# Properties predicted by machine learning for known or invented materials (not simulated directly)

| compound | method | result |
|---|---|---|
| In0.375Ga0.625As0.6875Sb0.3125/In0.8125Al0.1875As0.9375Sb0.0625 on In0.75Al0.25As(001) | ML-HSE06 + spin-orbit coupling | predicted band gap E<sub>g</sub> of In<sub>0.8125</sub>Al<sub>0.1875</sub>As<sub>0.9375</sub>Sb<sub>0.0625</sub> 0.623 eV |
| interface of Zn<sub>x</sub>Cd<sub>1−x</sub>Se (x = 0.0625) with Cd<sub>x</sub>Mg<sub>1−x</sub>Se (x = 0.6875), (001) orientation, at the in-plane lattice constant of GaSb | ML-HSE06 + spin-orbit coupling | predicted band gap E<sub>g</sub> of Cd<sub>0.6875</sub>Mg<sub>0.3125</sub>Se 1.95 eV |